Crystal, Symmetry, Functional, Remark, Result
tetragonal SrRu2Ga2C (strontium ruthenium gallium carbide), "P4/mmm, #123", ML-DFT (r2SCAN), -, highest spin moment in any atom-centred sphere 0.21 Bohr magnetons
tetragonal K2VF4 (potassium vanadium fluoride), "I4/mmm, #139", ML-DFT (r2SCAN), -, calculated density 3.09 g/cm3
hexagonal Ca6Sc9AlB7Ir21, "P-6m2, #187", ML-DFT (r2SCAN), -, ratio of absorption cross-section to particle volume for a small sphere suspended in water at wavelengths of 400 to 700 nm 15.7 μm²/μm³
BaGd2ZnO5, Pnma, ML-DFT (r2SCAN), -, slope of ln(magnetic moment) vs. ln(volume) -0.02
PdPt2Sn4, C2/m, ML-DFT (r2SCAN), -, lowest-energy plasmon 14.8 eV
a-Ba50Pt39P11 (at.%), -, ML-DFT (r2SCAN), a learned potential made the glass, mean coordination 8.9
monoclinic NiGeSb2, "P2/m, #10", ML-r2SCAN+rVV10, -, absolute DOS spin polarization at EF 2.6 %
melt-quenched amorphous (ZrO2)0.787(TeO2)0.149(Al2O3)0.043(Nb2O5)0.021, -, ML-r2SCAN with HSE06's shift, a learned potential made the glass; this method failed a lab check, RI at 633 nm 2.155
Pd5ZnAl2, Pbam, ML-r2SCAN+rVV10, -, lowest plasma frequency ωp 3.40 eV
monoclinic Ni5Co3Fe2Se5S15, "P2_1, #4", ML-DFT (r2SCAN), -, average acoustic velocity 3.63 km s⁻¹
hexagonal intermetallic Ca6GaSn2, "P-62m, #189", ML-DFT (r2SCAN), -, net magnetic moment μ 0.006 Bohr magnetons per atom
Ge13H9Cl2N5O2S, P-1, ML-r2SCAN+rVV10 shifted to the HSE06 gap, -, 589 nm birefringence 0.170
melt-quenched amorphous Al0.48Sr0.42Y0.1O0.52N0.52, -, ML-r2SCAN with HSE06's shift, a learned potential made the glass; this method failed a lab check, RI at 633 nm 2.023
SrIr3Zn6, R3m, ML-DFT (r2SCAN), -, Im ε_inter at ħω = 1.5 eV 24.4
orthorhombic SrW2B2 (strontium tungsten boride), "Fddd, #70", ML-DFT (r2SCAN), -, reflectance at the dip 40.5 %
hexagonal MnY3BS7, "P6_3, #173", ML-r2SCAN shifted to the HSE06 gap, -, index of refraction at 589 nm for light polarized perpendicular to the c-axis 2.69